Estimates, from a fitted model

The ML-estimated ΔH_f of Tl3I5O8 is on the order of -0.55 eV atom⁻¹.
The ML-estimated ΔH_f of GaRe is on the order of -0.09 eV atom⁻¹.